Throughout this document, values are a machine-learned model's estimates of what the named functional would produce, not calculations or measurements. Some random noise has been added.

For Zr at an interstitial site attached to a vacancy decorated with three P on adjacent substitutional sites in diamond cubic Si (Fd-3m), the interstitial trapping energy (energy before capture minus energy after, neutral charge states throughout) at the surrogate HSE level of theory is about 2.8 eV.
The interstitial trapping energy (energy before capture minus energy after, neutral charge states throughout) obtained with surrogate HSE for the complex formed when the Pt_i defect joins the Al3V cluster in α-germanium is 4.26 eV.
Applied to a complex of Se at a substitutional site and Pt at an interstitial site in α-Ge, surrogate HSE gives the binding energy of the complex (neutral pair from neutral constituents, isolated defects minus complex) as 0.7 eV.
For a defect pair of a substitutional Ni dopant and a Ta interstitial in elemental silicon-I, surrogate HSE gives the binding energy (positive if they attract) (between neutral defects) as 2.38 eV.
Density functional theory with surrogate HSE puts the binding energy (positive if they attract) (between neutral defects) for In on Si's site next to Li on Si's site in zinc-blende SiGe (F-43m, an ordered alloy) at 0.1 eV.
For a Ta interstitial adjacent to substitutional Be in α-germanium, the binding energy (neutral pair from neutral constituents, positive means attraction) at the surrogate HSE level of theory is about 2.0 eV.
Estimated binding energy (positive if they attract) (between neutral defects) for the hydrogen-yttrium pair (H_i–Y_Ge) in zinc-blende SiGe (ordered alloy phase) (surrogate HSE): about 2.3 eV.
We report the surrogate HSE binding energy (positive if they attract) (between neutral defects) for the platinum-vacancy pair (Pt_Ge–V_Si) in zinc-blende SiGe (ordered alloy phase) as 1.67 eV.
Modelling the Hf-Zr pair (Hf_Si–Zr_i) in Si with surrogate HSE, one finds that the binding energy E_b (> 0 is attractive) for neutral pair from neutral constituents is 1.44 eV.
For the complex formed when an interstitial Na atom joins a vacancy decorated with one In on adjacent substitutional sites in Si, the trapping energy (energy released when the neutral cluster binds one more neutral interstitial) at the surrogate HSE level of theory is 1.7 eV.
If surrogate HSE is used for an antimony–tantalum defect pair (Sb_Ge–Ta_i) in zinc-blende SiGe (alloy in an ordered configuration), the resulting binding energy (positive if they attract) (between neutral defects) is 0.8 eV.
